The following values are all machine-learning estimates of the named functional's results, rather than calculations or measurements. Some random noise has been added.

With exchange and correlation described by ML-HSE, the binding energy (positive if they attract) (between neutral defects) for the Nb-In pair (Nb<sub>i</sub>–In<sub>Si</sub>) in zinc-blende SiGe (#216, ordered arrangement of the alloy atoms) is 1.30 eV.
If ML-HSE is used for interstitial S next to interstitial Ti in diamond cubic Si (Fd-3m), the resulting binding energy (positive if they attract) (between neutral defects) is about 1.2 eV.
The entry for the NV complex in germanium (Ge) after capturing the W_i defect records the ML-HSE trapping energy (energy released when the neutral cluster binds one more neutral interstitial) as 4.5 eV.
Based on ML-HSE, the E_b for neutral pair from neutral constituents (positive if bound) for the P–C complex (P_Ge–C_i) in zinc blende Si0.5Ge0.5 (ordered alloy phase) is estimated at 1.62 eV.
Note on Zr on Si's site next to interstitial Ni in diamond cubic Si (Fd-3m): complex binding energy (positive if bound) for neutral pair from neutral constituents with ML-HSE is about 1.9 eV.
Checked the ML-HSE pairing energy (positive = bound) for neutral pair from neutral constituents for the (Ti_i–Pd_Si) defect complex in Si and got about 2.05 eV.
The value we adopt for the ML-HSE overall cluster binding energy (all species neutral, positive when more stable than the fully separated parts) of a monovacancy with two Te and two Al substituted in its first shell in Si is 7.8 eV.
System: Ca on Ge's site next to Cr on Ge's site in zinc-blende SiGe (F-43m, an ordered alloy); functional: ML-HSE; E_b (positive if bound) for neutral defects: 1.02 eV.
ML-HSE binding energy (positive if they attract) (between neutral defects) for the Al_Ge-Ru_i complex in diamond-cubic germanium: 1.6 eV.
For substitutional silver on the silicon site neighboring substitutional hydrogen on the silicon site (Ag_Si–H_Si) in zinc-blende SiGe (alloy in an ordered configuration), ML-HSE gives the binding energy (positive if they attract) (between neutral defects) as 1.3 eV.
Property: E$_b$ (neutral pair from neutral constituents, isolated defects minus complex); system: the Ag–Zn complex (Ag$_\text{Si}$–Zn$_\text{i}$) in zinc-blende GeSi (an ordered alloy); ML-HSE value: 1.68 eV.
